Estimated by a model fitted to DFT

ML-HSE06 gives the nearest-neighbour configuration of Ba at a site normally held by Zr and Ca on the Zr sublattice in monoclinic ZrO2 (space group P21/c) (remark: shallow levels aren't counted) a -2/-4 level relative to the VBM of 2.27 eV.
estimated HSE06 gives a complex of a Be atom occupying a Ga site and a Cu atom at an interstitial site in wurtzite GaN a pair binding energy (Be_Ga(-1) + Cu_i(+2) → Be_Ga–Cu_i(+1)) of 2.07 eV.
ML-HSE06 predicts that the Na_Hf-Si_Hf complex in HfO2 (space group Pca21) has a binding energy of the complex formed via Na_Hf(-1) + Si_Hf(0) → Na_Hf–Si_Hf(-1) of 1.45 eV.
estimated r2SCAN gives diffusing Pt interstitials carrying total charge 0 in SnO (space group P4/nmm) (tetragonal) a migration barrier of 0.89 eV.